Estimated by a model fitted to DFT

silicon-I, (Oᵢ–Oᵢ) defect complex by ML-estimated HSE06 hybrid DFT -> binding energy (positive if they attract) (O_i(0) + O_i(0) → O_i–O_i(0)) 0.64 eV
wurtzite GaN [P63mc], I on N's site next to Mn on Ga's site by ML-HSE06 hybrid DFT (remark: shallow levels aren't counted) -> transition level above valence band (+2/+1) 0.87 eV
2H-tungsten diselenide [#194], (Mg_{W}–Nb_{W}) defect complex by ML-HSE06 hybrid DFT (remark: shallow levels aren't counted) -> transition level above valence band (-3/-4) 1.45 eV
zinc blende gallium phosphide [#216], (Mg_{Ga}–Ti_{Ga}) defect complex by ML-estimated HSE06 hybrid DFT -> binding energy (positive if they attract) (Fermi level at the conduction band's bottom) -0.27 eV
HfO2 [Pca21], La on Hf's site next to interstitial Cr by ML-predicted HSE06 hybrid DFT -> binding energy (positive if they attract) (La_Hf(-1) + Cr_i(-1) → La_Hf–Cr_i(-2)) 0.3 eV
alpha-quartz silica, (Cuᵢ–Liᵢ) defect complex by surrogate HSE06 hybrid DFT -> binding energy (positive if they attract) (Cu_i(+1) + Li_i(+1) → Cu_i–Li_i(+2)) -0.99 eV
diamond-cubic germanium [#227], (Te_{Ge}–Nᵢ) defect complex by ML-HSE06 hybrid DFT -> binding energy (positive if they attract) (Fermi level at mid-gap) 0.92 eV
hexagonal boron nitride, (Si_{N}–Crᵢ) defect complex by ML-predicted HSE06 hybrid DFT (remark: shallow levels aren't counted) -> transition level above valence band (+2/+1) 0.78 eV
ordered zinc blende SiGe, interstitial Be (Beᵢ) diffusion, q=0 by ML-estimated r2SCAN meta-GGA -> migration barrier 0.71 eV
corundum (alumina), (B_{Al}–Ti_{Al}) defect complex by ML-HSE06 hybrid DFT (remark: shallow levels aren't counted) -> transition level above valence band (0/-1) 5.94 eV
HZO [#7], (C_{O}–Crᵢ) defect complex, alloy with ordered site occupancy by ML-predicted HSE06 hybrid DFT -> binding energy (positive if they attract) (C_O(-2) + Cr_i(-1) → C_O–Cr_i(-3)) 0.31 eV
4H-silicon carbide [#186], (Sn_{C}–V_{Si}) defect complex by ML-predicted HSE06 hybrid DFT -> binding energy (positive if they attract) (Sn_C(+2) + v_Si(0) → Sn_C–v_Si(+2)) 4.95 eV
rutile titanium dioxide, (Li_{Ti}–Si_{O}) defect complex by ML-HSE06 hybrid DFT -> binding energy (positive if they attract) (Li_Ti(-3) + Si_O(+4) → Li_Ti–Si_O(+1)) 1.69 eV
C [Fd-3m], Pd migration by the vacancy mechanism, diamond-cubic, on C's site, paired with a vacancy of C, charge 0 by ML-predicted HSE06 hybrid DFT -> migration barrier 8.53 eV
zinc blende indium phosphide [#216], (Na_{In}–Si_{In}) defect complex by ML-predicted HSE06 hybrid DFT (remark: shallow levels aren't counted) -> transition level above valence band (+1/0) 0.01 eV
bixbyite indium oxide, interstitial Al (Alᵢ) diffusion, q=+1 by estimated r2SCAN meta-GGA -> migration barrier 1.31 eV
zinc blende ZnS [F-43m], oxygen replacing sulfur adjacent to boron replacing zinc by ML-predicted HSE06 hybrid DFT (remark: shallow levels aren't counted) -> transition level below conduction band (+1/-1) 0.28 eV
β-gallium oxide, interstitial C (Cᵢ) diffusion, q=+2 by surrogate r2SCAN meta-GGA -> migration barrier 1.28 eV
rutile tin dioxide [#136], (N_{O}–S_{O}) defect complex by surrogate HSE06 hybrid DFT -> binding energy (positive if they attract) (N_O(0) + S_O(+1) → N_O–S_O(+1)) 1.35 eV
tetragonal zirconia, interstitial W (Wᵢ) diffusion, q=+4 by estimated r2SCAN meta-GGA -> migration barrier 2.31 eV
hexagonal La2O3 [P-3m1], Cd on La's site next to Ga on La's site by surrogate HSE06 hybrid DFT (remark: shallow levels aren't counted) -> transition level above valence band (0/-1) 0.85 eV
orthorhombic nickel monosilicide, Ag–vacancy pair moving on the Si sublattice by ML-r2SCAN meta-GGA -> migration barrier 1.78 eV
sinoite (disilicon dinitride oxide), (Be_{Si}–Zr_{Si}) defect complex by estimated HSE06 hybrid DFT (remark: shallow levels aren't counted) -> transition level above valence band (0/-1) 1.26 eV
hafnium silicate [#141], (K_{Si}–Si_{Hf}) defect complex by ML-predicted HSE06 hybrid DFT (remark: shallow levels aren't counted) -> transition level below conduction band (+3/+2) 7.18 eV